Machine-learning estimates, not calculations

alpha-Al2O3 (space group R-3c), C on Al's site next to interstitial Cl by estimated HSE => binding energy of the complex (neutral defects, > 0 is attractive) 3.79 eV
monoclinic gallia, Cd–N complex (Cd_Ga–Nᵢ) by estimated HSE => binding energy of the complex ((Cd_Ga–Nᵢ)⁺ formed from Cd_Ga⁻ + Nᵢ²⁺, > 0 is attractive) 1.09 eV
bixbyite In2O3 (space group Ia-3), Be on In's site next to Mo on In's site by surrogate HSE => binding energy of the complex ((Be_In–Mo_In)²⁺ formed from Be_In⁻ + Mo_In³⁺, > 0 is attractive) 1.49 eV
4H-carborundum, Cl–N complex (Clᵢ–Nᵢ) by ML-HSE => binding energy of the complex (Fermi level in the middle of the gap, > 0 is attractive) 1.75 eV
sphalerite (zinc(II) sulfide), Mg–P complex (Mg_Zn–P_Zn) by ML-estimated HSE => binding energy of the complex (neutral defects, > 0 is attractive) 0.24 eV
m-hafnium dioxide, Fe–Ni complex (Fe_Hf–Niᵢ) by ML-HSE => binding energy of the complex ((Fe_Hf–Niᵢ)⁻ formed from Fe_Hf⁻ + Niᵢ⁰, > 0 is attractive) 1.22 eV
zinc-blende boron monoarsenide, Ge–H complex (Ge_B–Hᵢ) by ML-predicted HSE => binding energy of the complex (neutral defects, > 0 is attractive) 1.6 eV
beta-trisilicon tetranitride (space group No. 176), Sn–Sn complex (Sn_Si–Sn_Si) by ML-estimated HSE => binding energy of the complex (neutral defects, > 0 is attractive) -0.18 eV